a-SiO2/a-HfO2 interface with Sr–Tm oxide interlayer (cation ratio 50:50); ML-r²SCAN (remark: a learned potential made the glass; this method failed a lab check; the HfO2 is largely crystalline); ΔVT -0.756 V
a-SiO2/a-HfO2 interface with Tb–Gd oxide interlayer (cation ratio 75:25); ML-r²SCAN (remark: a learned potential made the glass; this method failed a lab check; the HfO2 is largely crystalline); ΔVT -0.423 V
amorphous SiO2/HfO2 with an oxide layer of 50% Mg and 50% Li, at 3.6×10¹⁴ cations/cm²; ML-r²SCAN (remark: a learned potential made the glass; this method failed a lab check; the HfO2 is largely crystalline); ΔVT -0.648 V
a-SiO2/a-HfO2 interface with Lu–Ca oxide interlayer (cation ratio 75:25); ML-r²SCAN (remark: a learned potential made the glass; this method failed a lab check; the HfO2 is largely crystalline); ΔVT -0.420 V
a-SiO2/a-HfO2 interface with Sr–Nd oxide interlayer (cation ratio 75:25); ML-r²SCAN (remark: a learned potential made the glass; this method failed a lab check; the HfO2 is largely crystalline); ΔVT -1.045 V
a-SiO2/a-HfO2 interface with Pr–Al oxide interlayer (cation ratio 75:25); ML-r²SCAN (remark: a learned potential made the glass; this method failed a lab check; the HfO2 is largely crystalline); ΔVT -0.479 V
a-SiO2/a-HfO2 interface with Ce–In oxide interlayer (cation ratio 75:25); ML-r²SCAN (remark: a learned potential made the glass; this method failed a lab check; the HfO2 is largely crystalline); ΔVT -0.422 V
a-SiO2/a-HfO2 interface with B–Ra oxide interlayer (cation ratio 50:50); ML-r²SCAN (remark: a learned potential made the glass; this method failed a lab check; the HfO2 is largely crystalline); ΔVT -0.931 V
amorphous SiO2/HfO2 with an oxide layer of 50% B and 50% Gd, at 10.9×10¹⁴ cations/cm²; ML-r²SCAN (remark: a learned potential made the glass; this method failed a lab check; the HfO2 is largely crystalline); ΔVT -0.315 V
amorphous SiO2/HfO2 with an oxide layer of 75% Sc and 25% Ta; ML-r²SCAN (remark: a learned potential made the glass; this method failed a lab check; the HfO2 is largely crystalline); ΔVT -0.100 V
a-SiO2/a-HfO2 interface with Cs–Zr oxide interlayer (cation ratio 75:25); ML-r²SCAN (remark: a learned potential made the glass; this method failed a lab check; the HfO2 is largely crystalline); ΔVT -1.700 V
a-SiO2/a-HfO2 interface with Po–Nd oxide interlayer (cation ratio 50:50); ML-r²SCAN (remark: a learned potential made the glass; this method failed a lab check; the HfO2 is largely crystalline); ΔVT -0.779 V
a-SiO2/a-HfO2 interface with B–Lu oxide interlayer (cation ratio 75:25); ML-r²SCAN (remark: a learned potential made the glass; this method failed a lab check; the HfO2 is largely crystalline); ΔVT -0.185 V
ThO_x-inserted amorphous SiO2/HfO2 at a cation dose of 3.6×10¹⁴ cm⁻²; ML-r²SCAN (remark: a learned potential made the glass; this method failed a lab check; the HfO2 is largely crystalline); ΔVT -0.413 V
a-SiO2/a-HfO2 interface with Al–Ti oxide interlayer (cation ratio 50:50); ML-r²SCAN (remark: a learned potential made the glass; this method failed a lab check; the HfO2 is largely crystalline); ΔVT 0.081 V
amorphous SiO2/HfO2 with an oxide layer of 50% Be and 50% Nb, at 10.9×10¹⁴ cations/cm²; ML-r²SCAN (remark: a learned potential made the glass; this method failed a lab check; the HfO2 is largely crystalline); ΔVT -0.029 V
a-SiO2/a-HfO2 interface with Te–Lu oxide interlayer (cation ratio 75:25); ML-r²SCAN (remark: a learned potential made the glass; this method failed a lab check; the HfO2 is largely crystalline); ΔVT -0.676 V
a-SiO2/a-HfO2 interface with B–Mo oxide interlayer (cation ratio 75:25); ML-r²SCAN (remark: a learned potential made the glass; this method failed a lab check; the HfO2 is largely crystalline); ΔVT -0.197 V
a-SiO2/a-HfO2 interface with Al–P oxide interlayer (cation ratio 75:25); ML-r²SCAN (remark: a learned potential made the glass; this method failed a lab check; the HfO2 is largely crystalline); ΔVT 0.055 V
a-SiO2/a-HfO2 interface with Th–Mo oxide interlayer (cation ratio 75:25); ML-r²SCAN (remark: a learned potential made the glass; this method failed a lab check; the HfO2 is largely crystalline); ΔVT -0.314 V
amorphous SiO2/HfO2 with an oxide layer of 50% Ca and 50% Tl; ML-r²SCAN (remark: a learned potential made the glass; this method failed a lab check; the HfO2 is largely crystalline); ΔVT -1.025 V
a-SiO2/a-HfO2 interface with Hf–Sr oxide interlayer (cation ratio 75:25); ML-r²SCAN (remark: a learned potential made the glass; this method failed a lab check; the HfO2 is largely crystalline); ΔVT -0.444 V
a-SiO2/a-HfO2 interface with Lu–Sc oxide interlayer (cation ratio 50:50); ML-r²SCAN (remark: a learned potential made the glass; this method failed a lab check; the HfO2 is largely crystalline); ΔVT -0.188 V
amorphous SiO2/HfO2 with an oxide layer of 50% Nd and 50% Sn, at 3.6×10¹⁴ cations/cm²; ML-r²SCAN (remark: a learned potential made the glass; this method failed a lab check; the HfO2 is largely crystalline); ΔVT -0.314 V